Estimated by a model fitted to DFT

Formula; Symmetry; System; Theory; Remark; Result
Ag; Fm-3m; vacancy-mediated Au diffusion, fcc, on Ag's site, paired with a vacancy of Ag; ML-estimated r2SCAN; -; energy barrier for diffusion (excluding formation) 0.82 eV
wurtzite ZnO; -; Be on Zn's site next to S on O's site; ML-HSE06; shallow levels aren't counted; +4/+2 charge-state transition energy above the VBM 0.16 eV
HfZrO4; Pc; complex of a F atom occupying an O site and Ti replacing a Zr atom, an ordered alloy; ML-estimated HSE06; -; pair binding energy (F_O(+1) + Ti_Zr(+1) → F_O–Ti_Zr(+2)) 0.13 eV
In2O3; Ia-3; +3 state of Ni_i, bixbyite; ML-estimated HSE06; -; migration enthalpy 1.08 eV
ZrO2; P42/nmc; Ga migration by the interstitial mechanism, tetragonal, charge +1; ML-estimated HSE06; -; migration enthalpy 1.54 eV
4H-SiC; -; Ga-on-Si substitution and the Co interstitial on neighbouring sites; estimated HSE06; -; association energy for Ga_Si(-1) + Co_i(+1) → Ga_Si–Co_i(0) 0.75 eV
rutile (TiO2); -; nearest-neighbor pair of a Be atom at an interstitial site and a Mg_Ti substitution; surrogate HSE06; -; binding energy for all-neutral constituents 5.99 eV
wurtzite GaN; P63mc; nearest-neighbour pair of Y on the Ga sublattice and Zn at a site normally held by Ga; ML-estimated HSE06; -; charge-neutral pair binding energy 0.12 eV
h-BN; P63/mmc; Nb-on-B substitution and Li on the B sublattice on neighbouring sites; ML-predicted HSE06; -; binding energy in the neutral charge state 4.56 eV
crystalline InGaZnO4, with Ga and Zn ordered in rows; -; As on Ga's site next to Lu on Zn's site; ML-predicted HSE06; -; equilibrium binding energy at mid-gap -0.52 eV
α-quartz GeO2; -; single Ga atom replacing Ge with the As_Ge substitutional defect as its nearest neighbour; ML-predicted HSE06; shallow levels aren't counted; thermodynamic 0/-2 level above the valence band 5.17 eV
Si2N2O; -; C on N moving with a neighbouring V_N carrying total charge 0, orthorhombic; ML-predicted r2SCAN; -; migration barrier 4.6 eV
α-SnO; P4/nmm; Cd on Sn's site next to In on Sn's site; surrogate HSE06; -; binding energy for all-neutral constituents 0.19 eV
ZB GaAs; -; S_As substitutional defect paired with the Cl_i defect at nearest-neighbour distance; ML-HSE06; shallow levels aren't counted; +2/0 transition level relative to the CBM (downward) 1.01 eV
monoclinic HfO2; -; first-neighbour pair formed by interstitial Be and Sc at a site normally held by Hf; ML-estimated HSE06; shallow levels aren't counted; transition level above valence band (+1/-1) 4.66 eV
fcc Ni; -; Ni-site Ba with an adjacent Ni vacancy; ML-r2SCAN; -; energy barrier for diffusion (excluding formation) 1.82 eV
ZnS; F-43m; vacancy-assisted Sc on Zn sites (with V_Zn) carrying total charge -1, zinc-blende; estimated HSE06; -; migration energy 1.43 eV
zircon, ZrSiO4; -; Mn on the Si sublattice and Mo occupying one Zr site on neighbouring sites; surrogate HSE06; -; energy lowering upon pairing, Mn_Si(-2) + Mo_Zr(-1) → Mn_Si–Mo_Zr(-3) -0.03 eV
Al2O3; C2/m; migration of interstitial C, θ-phase, charge +4; ML-r2SCAN; -; kinetic barrier to long-range diffusion 1.72 eV
TiN; Fm-3m; substitutional P on the Ti sublattice diffusing with a Ti vacancy, rock-salt; estimated r2SCAN; -; long-range migration barrier 3.64 eV
β-Ga2O3; C2/m; Li on Ga's site next to Mo on Ga's site; ML-predicted HSE06; -; binding energy (positive if they attract) (Li_Ga(-1) + Mo_Ga(+3) → Li_Ga–Mo_Ga(+2)) 1.66 eV
zinc-blende SiGe; F-43m; In on Ge's site next to Sn on Ge's site, an ordered alloy; estimated HSE06; -; binding energy for In_Ge(-1) + Sn_Ge(0) → In_Ge–Sn_Ge(-1) -0.02 eV
Si; -; Zr_i carrying total charge 0, diamond-cubic; ML-HSE06; -; long-range migration barrier 2.23 eV
β-Si3N4; P63/m; complex of a vacant N site and a single I atom replacing N at nearest-neighbour separation; ML-predicted HSE06; -; energy lowering upon pairing, I_N(0) + v_N(-2) → I_N–v_N(-2) 2.5 eV